Neural-network predictions (not first-principles results).

a-ZrO2 with a crystalline Cr3Hf metal gate, with 2 O/nm² at the interface
functional: ML-r²SCAN
remark: a learned potential made the glass; this method failed a lab check
Φ_m,eff: 3.63 eV

ML indium monoselenide supported on ruthenium(0001)
functional: ML-r2SCAN+rVV10 with HSE06 band edges
remark: this method failed a lab check
E_c − E_F at the interface: 0.46 eV